SbPO4 (P2/m), at 300 K; ML-DFT (r2SCAN); median heat-carrier MFP: 10.5 nm
Zn8Se7S (#216), v(Zn), defect formation energy minimized over growth conditions; ML-r2SCAN with HSE06 band edges (remark: further charges may be stable); defect formation energy at the valence band maximum (q = 0): 2.29 eV
KCdBr3 (potassium cadmium bromide) (#62), (001) surface; ML-r2SCAN+rVV10; filled surface-state position with respect to the VB maximum: 0.223 eV
TiTa2Ge (titanium tantalum germanide) (#63); ML-DFT (r2SCAN); single-crystal elastic constant C44: 78.0 GPa
intermetallic Ti2Zn3Ni4Rh7 (#38); ML-DFT (r2SCAN); minimum unscreened ħω_p over polarizations: 2.73 eV
Ca2GeTiO6 (#14); ML-DFT (r2SCAN); vibrational free energy F_vib at T = 600 K: -35 meV/atom
HgZn7Te8 (mercury zinc telluride) (#216), Sm(Hg); ML-r2SCAN+rVV10 with HSE06 band edges (remark: further charges may be stable; 4f levels left out); donor level (+/0) below E_c: 0.11 eV
BaTa2O6 (C2/m); ML-DFT (r2SCAN); effective mass of the hole polaron: 5.1 m0
FeTa3(AsO4)6 (#146); ML-r2SCAN+U and HSE06; magnitude of d_h: 0.47 pC/N
Ir5LiS8 (iridium lithium sulfide) (#216); ML-r2SCAN shifted to the HSE06 gap; index of refraction n for 589 nm light: 3.92
LaCr8Fe6CuS12O12 (#2); ML-r2SCAN+U; MFA critical temperature T_c: 679 K
intermetallic V7Cr14Ga7Ni (#123); ML-DFT (r2SCAN); imaginary part of the interband dielectric function at 2 eV: 23.1
CsUH3ClO5 (P-1); ML-DFT (r2SCAN); r2SCAN-calculated gap in the absence of spin-orbit effects: 2.47 eV
CdSrCr2O8 (cadmium strontium chromium oxide) (#148); ML-DFT (r2SCAN); band-gap shift per unit pressure: -3 meV/GPa
Tl6CaI8 (thallium calcium iodide) (#1); ML-r2SCAN+rVV10; density ρ: 6.11 g/cm3
BaGa2Si2 (barium gallium silicide) (#139); ML-DFT (r2SCAN); minimum unscreened ħω_p over polarizations: 2.13 eV
K2CuNbS4 (Fddd), (011) surface, from the bulk band edges; ML-hybrid DFT (HSE06); electron affinity: 1.93 eV
intermetallic Ba8IrPt2In (#10); ML-DFT (r2SCAN); 400–700 nm absorption cross section per volume of a sphere in water in the small-particle limit: 32.4 μm²/μm³
AgBiTe2O8 (#82); ML-DFT (r2SCAN); square of the maximum thickness-mode electromechanical coupling factor: 1.75 %
intermetallic Sr6CuSn2 (#189); ML-DFT (r2SCAN); resistivity–mean free path product along the worst axis: 145 ×10⁻¹⁶ Ω m²
LaTi2O6 (lanthanum titanium oxide) (#155); ML-DFT (r2SCAN); cohesive energy (E_coh): 6.65 eV per atom
BaTe (barium telluride) (#225), O(Te), defect formation energy minimized over growth conditions; ML-r2SCAN+rVV10 with HSE06 band edges (remark: further charges may be stable); defect formation energy at the valence band maximum (q = +2): 1.72 eV
melt-quenched amorphous La0.65Y0.35O1.5; ML-r2SCAN+rVV10 (remark: a learned potential made the glass); average bond length: 2.397 angstrom
Sr2SiS4 (P21/m); ML-r2SCAN+rVV10; single-crystal elastic constant C11: 70 GPa